Output of a DFT surrogate for known or invented materials (not calculations)

Cs4MgSnBi2Se2 (#5)
functional: ML-r²SCAN
average lattice thermal conductivity κL at 300 K without isotope scattering (Boltzmann transport equation, r2SCAN): 0.36 W m⁻¹ K⁻¹

BaMgGe2O6 (#15), at a temperature of 300 K
functional: ML-r²SCAN
lattice contribution to thermal conductivity in the isotopically pure limit: 4.1 W m⁻¹ K⁻¹

calcium tin telluride CaSn3Te4 (#166)
functional: ML-r²SCAN
average lattice thermal conductivity κL at 300 K without isotope scattering (Boltzmann transport equation, r2SCAN): 1.06 W m⁻¹ K⁻¹

calcium cadmium sulfide Ca4CdS5 (#160)
functional: ML-r²SCAN
average lattice thermal conductivity κL at 300 K without isotope scattering (Boltzmann transport equation, r2SCAN): 5.4 W m⁻¹ K⁻¹

Ag2MgGeS4 (#31), at a temperature of 300 K
functional: ML-r²SCAN
lattice contribution to thermal conductivity in the isotopically pure limit: 0.96 W m⁻¹ K⁻¹

Ba3Sr2In6B4Se10S10 (#66), at a temperature of 300 K
functional: ML-r²SCAN+rVV10
lattice contribution to thermal conductivity in the isotopically pure limit: 0.57 W m⁻¹ K⁻¹

MnSnTeO6 (P-31c), at 300 K
functional: ML-r²SCAN+U
lattice contribution to thermal conductivity in the isotopically pure limit: 8.2 W m⁻¹ K⁻¹

Cs4Hg3Zn3Si2S12 (C2/c), temperature: 300
functional: ML-r²SCAN
average lattice thermal conductivity κL at 300 K without isotope scattering (Boltzmann transport equation, r2SCAN): 0.41 W m⁻¹ K⁻¹